Machine-learning estimates, not calculations

[ML-predicted r²SCAN+rVV10] cubic LaMg2 (111)/orthorhombic TiSi (001) junction: ideal work of separation (W_sep) = 2.33 J/m²
[ML-predicted r²SCAN+rVV10] Chevrel-phase Mo3Te4 (01-12)/cubic LuPd (100) junction: ideal work of separation (W_sep) = 1.95 J/m²
[ML-predicted r²SCAN+rVV10] tetragonal Zr9S2 (001)/bcc Mo (100) junction: ideal work of separation (W_sep) = 5.04 J/m²
[ML-predicted r²SCAN+rVV10] orthorhombic Pd2B (101)/cubic Sr3SnO (110) junction: ideal work of separation (W_sep) = 1.85 J/m²
[ML-predicted r²SCAN+rVV10] hexagonal InGaO3 (10-12)/perovskite YScO3 (001) junction: ideal work of separation (W_sep) = 2.39 J/m²
[ML-predicted r²SCAN+rVV10] cubic Co2MnSi (110)/orthorhombic Ca3AsN (100) junction (remark: this method failed a lab check: work of separation): ideal work of separation (W_sep) = 1.38 J/m²
[ML-predicted r²SCAN+rVV10] tetragonal MoO2 (100)/orthorhombic SrBi2Ta2O9 (100) junction (remark: this method failed a lab check: work of separation): ideal work of separation (W_sep) = 1.3 J/m²
[ML-predicted r²SCAN+rVV10] P63/mmc Ho(0001) on Pnma Ni2Si(001): ideal work of separation (W_sep) = 3.89 J/m²
[ML-predicted r²SCAN+rVV10] C2/c BiVO4(010) on Fm-3m LaN(100): ideal work of separation (W_sep) = 1.39 J/m²
[ML-predicted r²SCAN+rVV10] trigonal Er2O2Se (01-11)/orthorhombic AlGaN2 (100) [wurtzite (11-20)] junction: ideal work of separation (W_sep) = 1.5 J/m²
[ML-predicted r²SCAN+rVV10] cubic TiRu (110)/hexagonal WC (10-10) junction: ideal work of separation (W_sep) = 5.37 J/m²
[ML-predicted r²SCAN+rVV10] CsCl-type TmTl (110)/cubic Si (110) junction (remark: this method failed a lab check: work of separation): ideal work of separation (W_sep) = 2.45 J/m²
[ML-predicted r²SCAN+rVV10] α-V3S (110)/cubic Ir (110) junction: ideal work of separation (W_sep) = 4.58 J/m²
[ML-predicted r²SCAN+rVV10] D03 LaMg3 (100)/cubic RhSi (100) junction: ideal work of separation (W_sep) = 2.5 J/m²
[ML-predicted r²SCAN+rVV10] P4/mmm FePd(101) on I4/mmm KAgO(110) (remark: this method failed a lab check: work of separation): ideal work of separation (W_sep) = 0.79 J/m²
[ML-predicted r²SCAN+rVV10] antifluorite Ir2P (100)/hexagonal WSe2 (0001) junction (remark: this method failed a lab check: work of separation): ideal work of separation (W_sep) = 1.72 J/m²